Learned estimates of DFT results for real and hypothetical materials (not simulated directly)

Within an ML model of a dielectric-dependent hybrid+SOC, LaAl0.25In0.75O3/Ba0.5Sr0.5TiO3 on Sr0.5Pb0.5SnO3(001) (remark: this method failed a lab check) is found to have an electron barrier from the first layer into the second of -1.93 eV.

Lu2(HPO3)3 [P3m1, #156] was studied in ML-DFT (r2SCAN), where its electron effective mass equals 1.30 electron masses.

Within ML-r2SCAN with HSE06 band edges, nitrogen incorporated on the oxygen sublattice (NO) in SrMoO4 [I41/a, #88] (remark: further charges may be stable) is found to have a transition level above valence band (0/-1) of 2.44 eV.

Within ML-r2SCAN+rVV10, Sc6N2Al [P3] is found to have a formation energy of -1.07 eV per atom.

Within ML-r2SCAN+rVV10, a-Si-Zr-Sr-Zn-O (cation ratio Si:Zr:Sr:Zn = 65:19:11:5) (remark: a learned potential made the glass) is found to have a density of 3.20 g/cm³.

Within ML-r2SCAN+rVV10, a-Al-Zn-Ga-O (cation ratio Al:Zn:Ga = 60:28:12) (remark: a learned potential made the glass) is found to have a density of 3.93 g/cm³.

a-Hf26.2Al12.3O43.1N18.5 was studied in ML-DFT (r2SCAN) (remark: a learned potential made the glass), where its static dielectric constant equals 18.7.

Within ML-DFT (r2SCAN), CuMg3O6 [Cmmm, #65] is found to have a bulk modulus of 146 GPa.

Within ML-DFT (r2SCAN), the (010) surface of HfZr6ScN2 [P21/m] is found to have a work function of 3.28 eV.

CsAgIn2Te4 [C2/c, #15] was studied in ML-r2SCAN+rVV10, where its bulk modulus equals 23.5 GPa.

Within ML-r2SCAN+rVV10, amorphous indium-germanium-tellurium (48 at.% In, 28 at.% Ge and 24 at.% Te) (remark: a learned potential made the glass) is found to have a formation energy of -0.07 eV/atom.

Praseodymium incorporated on the magnesium sublattice (PrMg) in Mg2SnSiP4 [I-4, #82] was studied in ML-r2SCAN with HSE06 band edges (remark: further charges may be stable; 4f levels left out), where its transition level above valence band (+1/0) equals 2.09 eV.